Estimated by a model fitted to DFT

| formula | symmetry | system | method | Eb (positive if bound) for Fermi level at the host's own trapped hole's level [eV] |
|---|---|---|---|---|
| beta-Ga2O3 | C2/m | Sc on Ga's site next to Sr on Ga's site | ML-HSE | 0.16 |